Compound & Symmetry & Method & Interband part of Im ε(ω) at a photon energy of 0.5 eV \\
\hline
Mg4Zn3Si16Os15Pt2 & Pmm2 & ML-r²SCAN & 28.2 \\
Hf3Ir2Ca4 & C2/m & ML-r²SCAN & 54 \\
Y$_3$Hf$_7$FeNi$_7$P$_8$ & P$\bar{4}$m2 & ML-r²SCAN & 42.9 \\
CaRh$_2$In & P6$_3$/mmc & ML-r²SCAN & 71 \\
ReRu3Si4 & R3 & ML-r²SCAN & 36.8 \\
Mo$_2$SnSi & P2$_1$/m & ML-r²SCAN & 46 \\
CoRhPtGa & I$\bar{4}$m2 & ML-r²SCAN & 18.6 \\
SrCuAu$_4$ & C2/m & ML-r²SCAN & 62 \\
Ba$_4$Co$_3$Ge$_{12}$Pt & I4mm & ML-r²SCAN & 69 \\
YPd2Sb2 & P4/nmm & ML-r²SCAN & 65 \\
Mg4Zr8Ag5Ru & Cmc21 & ML-r²SCAN & 91 \\
Sc$_{11}$Ga$_3$Ag$_3$Ru & Fmm2 & ML-r²SCAN & 66 \\
Al6InSb & P4/mmm & ML-r²SCAN & 162 \\
MnIrAl & P6$_3$/mmc & ML-r²SCAN & 47 \\
Nb2GaZn9 & P4/mmm & ML-r²SCAN & 33.8 \\
CuAg2P3IrO9 & P4/nmm & ML-r2SCAN+rVV10 & 1.06 \\
TiAlV$_2$Ni$_3$ & P2$_1$/c & ML-r²SCAN & 76 \\
CuSb$_2$PdAu$_2$ & Cm & ML-r²SCAN & 91 \\
Mg$_2$Zr$_3$Ga$_7$Pd$_{23}$Ru$_5$ & Cm & ML-r²SCAN & 71 \\
Pd$_5$AuAl$_3$ & P6$_3$/mcm & ML-r²SCAN & 82 \\
ZnMgAl$_2$ & Cmcm & ML-r²SCAN & 106 \\
Y$_2$Rh$_5$Hg$_4$ & Fmmm & ML-r²SCAN & 75 \\
Au$_5$InAl$_4$ & P4/mmm & ML-r²SCAN & 87 \\
VBi2Pd2Pt2O8 & R-3m & ML-r2SCAN+U & 8.6 \\